Learned estimates of DFT results for materials that may not exist (not simulated directly):

Task: estimate the ML-r2SCAN+rVV10 result for InGe3Te [No. 156].
Answer: plasma frequency 2.09 eV

Q: What does ML-DFT-r2SCAN give for Sc12Dy5N [No. 12]?
A: The plasma frequency is 1.43 eV.